These calculated values have been blurred a little, so none is exact

Al on Hf's site next to W on Hf's site in HfZrO4 (Pc) (an ordered alloy) was studied in approximate HSE06, where its transition level above valence band (+2/+1) equals 1.03 eV. Within approximate HSE06, a gallium-on-aluminum substitution complexed with an aluminum vacancy in sapphire (aluminum oxide) (remark: Ga_Al–v_Al can rearrange into a lower defect) is found to have a transition level above valence band (0/-1) of 1.37 eV. Within approximate HSE06, a fluorine-on-oxygen substitution complexed with an yttrium-on-hafnium substitution in ferroelectric orthorhombic hafnia is found to have a transition level above valence band (+1/0) of -0.1 eV. Within approximate HSE06, a carbon-on-silicon substitution complexed with an oxygen interstitial in alpha-quartz silicon dioxide (P3221) (remark: the host may rearrange around C_Si–O_i(+2)) is found to have a transition level above valence band (+2/+1) of 0.34 eV.